Rough figures, taken from calculations and perturbed at random

Task: estimate the approximate HSE06 result for Sc on the Hf site paired with a Cu_i interstitial in monoclinic HfO2.
Answer: +2/+1 charge-state transition energy above the VBM 1.2 eV

Q: What does approximate HSE06 give for Ta replacing a Hf atom beside a Sr atom occupying a Hf site in HfZrO4 (Pc) (an ordered alloy) (remark: the host may rearrange around Sr_Hf–Ta_Hf(+2); the host may rearrange around Sr_Hf–Ta_Hf(+1))?
A: The transition level above valence band (+2/+1) is 0.52 eV.

Task: estimate the approximate HSE06 result for the 1NN complex of C occupying one P site with C at a site normally held by P in zinc-blende InP (F-43m) (remark: at or just beyond a band edge in HSE06).
Answer: location of ε(+4/+2) above the valence band edge 0 eV

Task: estimate the approximate HSE06 result for Hf occupying one La site adjacent to an interstitial O atom in hexagonal La2O3 (remark: the host may rearrange around Hf_La–O_i(-3)).
Answer: -1/-3 level, VBM-referenced 5.76 eV

Q: What does approximate HSE06 give for the Mg_C-O_C complex in diamond?
A: The ε(+1/0) above the valence band maximum is 1.68 eV.

Task: estimate the approximate HSE06 result for the first-neighbour pair formed by Hf on the Al sublattice and the O vacancy in rhombohedral LaAlO3.
Answer: transition level for 0/-1 relative to the VBM 4.77 eV

Task: estimate the approximate HSE06 result for a H interstitial next to an extra, interstitial H atom in zircon-type HfSiO4.
Answer: 0/-2 thermodynamic level (from VBM) 5.77 eV

Q: What does approximate HSE06 give for H at an interstitial site immediately neighbouring Zn occupying one Al site in corundum (Al2O3)?
A: The ε(+1/0) − E_V is 0.39 eV.